Surrogate-model predictions

According to ML-r2SCAN+rVV10, I4/mmm TiH2(101) on Pm-3m Ti3AlC(100) has a work of separation of 2.82 J/m². At the ML-r2SCAN+rVV10 level, Fm-3m PmPo(100) on Fm-3m CrN(100) (remark: this method failed a lab check: work of separation) shows a work of separation of 1.32 J/m². At the ML-r2SCAN+rVV10 level, cubic LiCl (100) with a C15 PrPt2 (100) overlayer (remark: this method failed a lab check: work of separation) shows a work of separation of 0.58 J/m². According to ML-r2SCAN+rVV10, the Al (111)/B-terminated YB2 (0001) interface (remark: this method has passed no lab check, and failed one on pairs that react) has a work of separation of 3.79 J/m². At the ML-r2SCAN+rVV10 level, CaFe2O4-type SrY2O4 (100) with a D019 Ti3Al (0001) overlayer (remark: this method failed a lab check: work of separation) shows a work of separation of 1.15 J/m². At the ML-r2SCAN+rVV10 level, P4/nmm PaAs2(001) on P21/m PbTi3O7(001) (remark: this method failed a lab check: work of separation) shows a work of separation of 1.35 J/m². At the ML-r2SCAN+rVV10 level, FeSi-type PdGa (110) with an antifluorite Ir2P (110) overlayer shows a work of separation of 3.17 J/m². According to ML-r2SCAN+rVV10, monoclinic Pt3Si (11-1) with a face-centered cubic Ag (100) overlayer has a work of separation of 2.68 J/m². According to ML-r2SCAN+rVV10, I4/m Zr5Te4(110) on Fm-3m TaC(100) has a work of separation of 1.28 J/m². According to ML-r2SCAN+rVV10, R-3m SrZrN2(10-14) on Pmc21 InGaN2(010) [wurtzite (10-10)] has a work of separation of 1.39 J/m². At the ML-r2SCAN+rVV10 level, trigonal La2O2S (0001) with a monoclinic Ta2Se3 (10-1) overlayer (remark: this method failed a lab check: work of separation) shows a work of separation of 0.72 J/m². According to ML-r2SCAN+rVV10, Fd-3m YIr2(111) on Pbcm PbO(100) (remark: this method failed a lab check: work of separation) has a work of separation of 1.2 J/m². According to ML-r2SCAN+rVV10, face-centered cubic Ac (111) with an orthorhombic Pt2Ge3 (001) overlayer has a work of separation of 2.57 J/m². At the ML-r2SCAN+rVV10 level, Cmcm CaAg(111) on I4/mcm Ta2Ni(101) shows a work of separation of 2.51 J/m². According to ML-r2SCAN+rVV10, D88 Ti5Si3 (10-10) with an A15 W (110) overlayer has a work of separation of 5.49 J/m². According to ML-r2SCAN+rVV10, cubic InSb (111)A with a cubic ZrIr3 (111) overlayer (remark: this method failed a lab check: work of separation) has a work of separation of 2.27 J/m². According to ML-r2SCAN+rVV10, Pm-3n Nb3Pt(110) on Fm-3m Cu(111) has a work of separation of 3.7 J/m². At the ML-r2SCAN+rVV10 level, tetragonal ZnCN2 (110) with a trirutile-type MgTa2O6 (101) overlayer shows a work of separation of 0.6 J/m². According to ML-r2SCAN+rVV10, cubic PbTe (100) with a cubic C (111) overlayer has a work of separation of 2 J/m². According to ML-r2SCAN+rVV10, orthorhombic AgCu2PS4 (010) with an orthorhombic Pt3Ge2 (001) overlayer (remark: this method failed a lab check: work of separation) has a work of separation of 0.6 J/m². At the ML-r2SCAN+rVV10 level, body-centered cubic Nb (100) with a cubic Laves phase HfMo2 (100) overlayer shows a work of separation of 4.88 J/m². At the ML-r2SCAN+rVV10 level, tetragonal Zr5Te4 (110) with an orthorhombic Ni2Si (001) overlayer shows a work of separation of 1.91 J/m². At the ML-r2SCAN+rVV10 level, tetragonal CuAu (001) with an orthorhombic Cu2GeTe3 (121) overlayer shows a work of separation of 2.12 J/m². According to ML-r2SCAN+rVV10, bcc Cr (100) with a cubic NiAl (110) overlayer has a work of separation of 2.97 J/m². According to ML-r2SCAN+rVV10, I41/amd WB(001) on F-43m AlSb(100) (remark: this method failed a lab check: work of separation) has a work of separation of 1.83 J/m². At the ML-r2SCAN+rVV10 level, Pd(001) on Al-ended AlB2(0001) (aluminium diboride structure) (remark: this method has passed no lab check, and failed one on pairs that react) shows a work of separation of 5.36 J/m². According to ML-r2SCAN+rVV10, Pm-3m NbIr3(111) on Fm-3m Pd(100) has a work of separation of 4.5 J/m². According to ML-r2SCAN+rVV10, Fd-3m LaPt2(111) on P63/mmc Sr(0001) has a work of separation of 1.6 J/m². At the ML-r2SCAN+rVV10 level, trigonal Ge2As2Te5 (0001) with an orthorhombic ZrTe5 (010) overlayer (remark: this method failed a lab check: work of separation) shows a work of separation of 0.24 J/m². According to ML-r2SCAN+rVV10, La(111) on Re-ended ReB2(0001) (rhenium diboride structure) (remark: this method has passed no lab check, and failed one on pairs that react) has a work of separation of 3.13 J/m². At the ML-r2SCAN+rVV10 level, Im-3m Ta(100) on I41/amd ScVO4(101) (remark: this method failed a lab check: work of separation) shows a work of separation of 2.42 J/m². At the ML-r2SCAN+rVV10 level, rhombohedral BaTiO3 (11-20) with a cubic CdTe (110) overlayer shows a work of separation of 0.46 J/m².